# Neural-network predictions for possibly hypothetical materials (not calculations)

Zr3In contact on GaP(100) / ML-r²SCAN with HSE06 band edges (remark: this method failed a lab check) / Φ_Bn: 0.96 eV
Ni2Ge contact on β-Ga2O3(010) / ML-r2SCAN / energy per unit interface area: 1.82 J/m2
orthorhombic BiAu2Sr2 (space group Immm) / ML-r²SCAN+rVV10 / estimated bandgap energy: 0.00 eV
a-Si-Zr-O-N (cation ratio Si:Zr = 93:7, N/(N+O) = 0.52) / ML-r2SCAN (remark: a learned potential made the glass) / ε_s: 7.20
La2Th2UO10 (space group R-3m), (10-17) surface / ML-r2SCAN / specific surface energy: 0.83 J/m2
rhombohedral Co9Sc2Th(10-11) slab (space group R-3m) / ML-r2SCAN / work function Φ: 3.15 eV
rhombohedral CoMn3Si4(11-29) slab (space group R3) / ML-PBEsol / work function Φ: 4.78 eV
a-LaHfTiOx (La:Hf:Ti = 43:34:23) / ML-r²SCAN+rVV10 (remark: a learned potential made the glass) / formation energy: -3.69 eV per atom
orthorhombic BeMgLiBC2 (space group Pmma) / ML-r2SCAN / Drude plasma frequency: 2.73 eV
triclinic MgGe2B2O8 (space group P-1), hydrogen interstitial, defect formation energy minimized over growth conditions / ML-r²SCAN with HSE06 band edges (remark: further charges may be stable) / ΔH_f (E_F = E_VBM + E_g/2): 0.72 eV
tetragonal Zn3Nb6Ti4Hf2 (space group I4/mmm) / ML-r2SCAN / Drude plasma frequency: 3.69 eV
hexagonal AlV2C (space group P6_3/mmc) / ML-r²SCAN, quasi-harmonic to first order / direction-averaged linear expansion coefficient α_L(300 K) computed with the r2SCAN functional: 6.8 ppm/K
orthorhombic RhPt3Te8 (space group Cmcm) / ML-r²SCAN+rVV10 / ΔH_f: -0.41 eV per atom
Si0.6875Ge0.3125/Al0.5Ga0.5As0.6875P0.3125 on Si0.5625Ga0.4375(110) / ML-HSE06 + SOC (remark: this method failed a lab check) / valence band lineup (Si0.6875Ge0.3125 measured from Al0.5Ga0.5As0.6875P0.3125): 0.34 eV
tetragonal RbNaO2H2(0 0 1) slab (space group I4/mcm) / ML-r²SCAN+rVV10 / ionization potential: 4.18 eV
GaAs/MgSe interface on a (001) CdS0.75Se0.25 substrate / ML-HSE06 + SOC (remark: this method failed a lab check) / valence band lineup (GaAs measured from MgSe): 1.95 eV